Estimated by a model fitted to DFT

## α-Al2O3, first-neighbour pair formed by the Ga_Al substitutional defect and one P atom in place of a host O atom
surrogate HSE06 results
binding energy (positive if they attract) (Ga_Al(-2) + P_O(-1) → Ga_Al–P_O(-3)): 0.03 eV

## bixbyite In2O3, interstitial H next to interstitial Ni
estimated HSE06 results
neutral complex dissociation energy: 0.27 eV

## cubic diamond (C), Nb substituting for C and a single Al atom replacing C side by side
ML-estimated HSE06 results
binding energy with pair and constituents neutral: 3.6 eV

## α-GaN, 1NN complex of interstitial Ni with a vacancy left by a missing Ga atom
estimated HSE06 results
binding energy (positive if they attract) (v_Ga(-2) + Ni_i(0) → v_Ga–Ni_i(-2)): 3.29 eV

## 4H-SiC (P63mc), Sb_C substitution paired with a carbon vacancy
surrogate HSE06 results
binding energy of the complex formed via Sb_C(+1) + v_C(-2) → Sb_C–v_C(-1): 2.81 eV

## 2H-WSe2, Ti_W-Li_i complex
ML-HSE06 results
remark: shallow levels aren't counted
distance of the 0/-1 level below the conduction band: 1.19 eV

## α-quartz SiO2, boron in place of one silicon atom paired with hafnium substituting for silicon
ML-estimated HSE06 results
remark: shallow levels aren't counted
charge transition level (0/-1) below the conduction band minimum: 5.68 eV

## Hf0.5Zr0.5O2 in hafnia's polar orthorhombic form, with Hf and Zr in alternate (001) planes, single La atom replacing Hf with the C_i defect as its nearest neighbour
surrogate HSE06 results
remark: shallow levels aren't counted
transition level above valence band (-1/-3): 3.85 eV

## baddeleyite-type HfO2, Cu_Hf-Na_Hf complex
ML-estimated HSE06 results
equilibrium binding energy at the host's own trapped hole's level: 0.59 eV

## monoclinic ZrO2, F on O's site next to In on Zr's site
surrogate HSE06 results
energy gain upon F_O(+1) + In_Zr(-1) → F_O–In_Zr(0): 0.48 eV

## germanium, complex of Sb substituting for Ge and a Li atom at an interstitial site
ML-predicted HSE06 results
remark: shallow levels aren't counted
(+2/0) level measured from the valence band maximum: 0.64 eV

## Si-I, nearest-neighbour pair of substitutional Ge on the Si site and Ag at a site normally held by Si
ML-predicted HSE06 results
remark: shallow levels aren't counted
ε(+1/0) referenced to the valence band edge: 0.19 eV

## Si2N2O (Cmc21), F replacing an O atom paired with substitutional Zn on the Si sublattice
surrogate HSE06 results
binding energy (positive if they attract) (F_O(+1) + Zn_Si(0) → F_O–Zn_Si(+1)): 1.21 eV

## tetragonal SnO, Mo on Sn's site next to Na on Sn's site
surrogate HSE06 results
neutral-state association energy: 0.86 eV

## cubic ZnS, Cd on Zn's site next to F on S's site
estimated HSE06 results
binding energy at E_F = the conduction band's bottom: 0.68 eV

## SiGe, ordered as zinc blende (the real alloy is random), selenium replacing a germanium atom next to tin in place of one germanium atom
estimated HSE06 results
neutral complex dissociation energy: 0.14 eV

## rock-salt MgO, first-neighbour pair formed by the Li_i defect and substitutional Ti on the Mg site
ML-estimated HSE06 results
energy released by the reaction Ti_Mg(+2) + Li_i(+1) → Ti_Mg–Li_i(+3): -0.82 eV

## crystalline InGaZnO4, with Ga and Zn ordered in rows, interstitial F next to interstitial Mn
ML-HSE06 results
remark: shallow levels aren't counted
ε(+2/+1) measured down from the conduction band edge: 1.61 eV

## β-Ga2O3 (C2/m), nearest-neighbor pair of interstitial Cu and Mg substituting for Ga
surrogate HSE06 results
binding energy in the neutral charge state: 4.06 eV

## bixbyite Sc2O3, nearest-neighbor pair of an extra, interstitial iron atom and substitutional phosphorus on the scandium sublattice
ML-estimated HSE06 results
remark: shallow levels aren't counted
+4/+3 charge-state transition energy above the VBM: 2.15 eV

## 2H-WS2, Cu_i interstitial paired with interstitial F
ML-predicted HSE06 results
binding energy at E_F = mid-gap: 0.67 eV

## β-Si3N4 (P63/m), Be on the Si sublattice and a single O interstitial side by side
ML-HSE06 results
binding energy (positive if they attract) (Be_Si(0) + O_i(0) → Be_Si–O_i(0)): 1.7 eV

## zinc-blende InP (F-43m), S-on-P substitution paired with W on the In sublattice at nearest-neighbour distance
ML-predicted HSE06 results
remark: shallow levels aren't counted
+2/+1 charge-state transition energy above the VBM: 0.88 eV

## rutile GeO2, Sc substituting for Ge and substitutional C on the Ge site side by side
ML-estimated HSE06 results
binding energy (positive if they attract) (between neutral defects): 1.06 eV